Surrogate-model predictions

Task: estimate the ML-predicted DFT-HSE06 result for a S-on-O substitution neighboring a F interstitial defect in alpha-SnO.
Answer: binding energy (positive if they attract) (S_O(0) + F_i(+1) → S_O–F_i(+1)) 0.42 eV